Estimates, from a fitted model

Columns: ML-estimated forbidden gap [eV]; ML-estimated bulk modulus [GPa]; ML-estimated Debye temperature Θ_D [kelvins]; ML-estimated formation enthalpy [eV per atom]
ErAgTe2, 1.2 46 178 -0.99
Sc2Te2S, 0.8 47 261 -1.65
NaGdW4O10, 1.1 150 374 -2.37
Cs1.95K0.05AgBiBr6, 2.1 24 137 -1.26
Fe5As3.8P0.2H22O26, 3.0 49 423 -1.24
PbCSYCl, 1.9 50 197 -1.19
CeB5ClO11 (#14), 3.5 54 445 -2.55
Zn6PSe5Cl, 2.3 51 251 -0.80
CsMg4P3, 2.0 34 341 -0.84
HfS0.5O1.5, 4.2 180 405 -3.39
CoC2(ON)2 (#12), 3.9 40 353 -0.49
GaAs0.8Sb0.2, 1.0 70 321 -0.36
Cs8Pb3I20Cl4, 1.7 10 96.1 -1.13
Zn0.7Mn0.3Ga2Se4, 2.4 47 248 -0.81
SrAsF7, 7.0 39 289 -2.95
Cu2ZnSn0.07Fe0.93S4, 1.1 76 317 -0.58
Ba0.02ZrSn0.98Se3 (#62), 1.0 32 194 -1.09
CsLaZnSe3, 2.8 22 165 -1.66
CsInSn1.8Ge0.2Se6, 1.9 20 157 -0.69
BaTe2Mo2O11, 3.1 45 289 -1.92
Y5.99Fe0.01Ti2O5Se8, 0.25 69 273 -2.61
Tl2CdGe0.15Si0.85Te4, 1.0 22 126 -0.32
RbBi7Se11, 0.49 37 163 -0.40
RbErHgS3 (#63), 3.0 36 189 -1.47
Eu0.1Gd0.9H3, 2.3 69 381 -0.62
GaP0.98N0.02, 2.2 90 442 -0.50
Na2MgBr3.98Cl0.02, 6.1 21 203 -1.86
AlIn2GaAs4, 1.2 66 288 -0.39
Bi4PdS4O12, 2.0 49 241 -1.26
AgCr2PS10, 1.4 27 252 -0.44
Ce8Bi2S15 (I41cd), 1.5 66 267 -2.02
SrTaO2P, 1.3 120 373 -2.52